Machine-learning estimates, not calculations

BN in F$\bar{4}$3m, No. 216, Ga$_\text{B}$-V$_\text{B}$; estimated HSE (remark: shallow levels aren't counted); transition level above valence band (-1/-2) 2.92 eV
4H-SiC, Cr$_\text{C}$-O$_\text{i}$; surrogate HSE (remark: shallow levels aren't counted); transition level above valence band (-1/-2) 2.64 eV
zinc-blende GaP in F-43m, Fe on Ga's site next to a vacancy of P; ML-estimated HSE (remark: shallow levels aren't counted); transition level above valence band (0/-1) 1.38 eV
polar orthorhombic HfO$_2$ in Pca2$_1$, No. 29, Sn$_\text{Hf}$-W$_\text{Hf}$; surrogate HSE (remark: shallow levels aren't counted); transition level above valence band (+1/0) 3.51 eV
theta-Al$_2$O$_3$, Hf$_\text{Al}$-K$_\text{Al}$; estimated HSE (remark: shallow levels aren't counted); transition level above valence band (+1/0) 1.33 eV
monoclinic ZrO$_2$ in P2$_1$/c, No. 14, Ge$_\text{Zr}$-Si$_\text{Zr}$; surrogate HSE (remark: shallow levels aren't counted); transition level above valence band (+2/+1) 0.35 eV
HfSiO4 in I41/amd, Al on Hf's site next to interstitial Ni; ML-predicted HSE (remark: shallow levels aren't counted); transition level above valence band (+2/+1) 1.3 eV
ZnO, Al$_\text{Zn}$-Ta$_\text{Zn}$; estimated HSE (remark: shallow levels aren't counted); transition level above valence band (+3/+2) 1.77 eV